Estimated by a model fitted to DFT

Compound, Symmetry, System, Theory, Result
C, Fd-3m, As on C's site next to interstitial Be, ML-predicted HSE06, pairing energy for As(C) (q = +1) + Be(i) (q = +1) → (As(C)-Be(i)) (q = +2) (energy released on pairing) -1.21 eV
monoclinic HZO, Pc, "(Ag(Hf)–Be(Hf)) defect complex, ordered alloy", surrogate HSE06, pairing energy for Ag(Hf) (q = -1) + Be(Hf) (q = +1) → (Ag(Hf)-Be(Hf)) (q = 0) (energy released on pairing) 1.59 eV
β-Ga2O3, C2/m, La on Ga's site next to Ta on Ga's site, ML-HSE06, pairing energy for La(Ga) (q = 0) + Ta(Ga) (q = +2) → (La(Ga)-Ta(Ga)) (q = +2) (energy released on pairing) 0.2 eV
3C-silicon carbide, F-43m, (O(Si)–Na(i)) defect complex, estimated HSE06, pairing energy for O(Si) (q = 0) + Na(i) (q = +1) → (O(Si)-Na(i)) (q = +1) (energy released on pairing) 1.11 eV
bixbyite indium oxide, -, (Br(O)–Zr(In)) defect complex, ML-predicted HSE06, pairing energy for neutral pair from neutral constituents (energy released on pairing) -0.52 eV
monoclinic hafnium oxide, P21/c, (Li(Hf)–Sc(Hf)) defect complex, ML-estimated HSE06, pairing energy for EF at midgap (energy released on pairing) -0.53 eV
wurtzite AlN, P63mc, Ca on Al's site next to interstitial N, estimated HSE06, pairing energy for neutral pair from neutral constituents (energy released on pairing) 2.25 eV
alpha-alumina, -, (Sn(Al)–K(i)) defect complex, estimated HSE06, pairing energy for neutral pair from neutral constituents (energy released on pairing) 3.21 eV
Si2N2O, Cmc21, Sb on Si's site next to Y on Si's site, ML-estimated HSE06, pairing energy for Sb(Si) (q = +1) + Y(Si) (q = +1) → (Sb(Si)-Y(Si)) (q = +2) (energy released on pairing) -0.03 eV
rutile germanium dioxide, P42/mnm, (Be(i)–Cl(i)) defect complex, ML-predicted HSE06, pairing energy for Be(i) (q = +2) + Cl(i) (q = +1) → (Be(i)-Cl(i)) (q = +3) (energy released on pairing) -0.25 eV
monoclinic ZrO2, P21/c, B on Zr's site next to Sn on Zr's site, surrogate HSE06, pairing energy for EF at midgap (energy released on pairing) 0.29 eV
cubic Y2O3, Ia-3, Sn on Y's site next to Zn on Y's site, surrogate HSE06, pairing energy for Sn(Y) (q = +1) + Zn(Y) (q = -1) → (Sn(Y)-Zn(Y)) (q = 0) (energy released on pairing) 0.59 eV
3C-gallium phosphide, -, (F(P)–Te(P)) defect complex, estimated HSE06, pairing energy for F(P) (q = +2) + Te(P) (q = +1) → (F(P)-Te(P)) (q = +3) (energy released on pairing) -0.4 eV
zincite (zinc oxide), -, (Al(Zn)–Sr(Zn)) defect complex, ML-estimated HSE06, pairing energy for EF at the VBM (energy released on pairing) 0.07 eV
diamond cubic Si, Fd-3m, Ta on Si's site next to interstitial Cr, surrogate HSE06, pairing energy for Ta(Si) (q = +1) + Cr(i) (q = +1) → (Ta(Si)-Cr(i)) (q = +2) (energy released on pairing) -0.05 eV
cuprite cuprous oxide, -, (In(Cu)–Na(Cu)) defect complex, ML-HSE06, pairing energy for In(Cu) (q = +1) + Na(Cu) (q = 0) → (In(Cu)-Na(Cu)) (q = +1) (energy released on pairing) 0.1 eV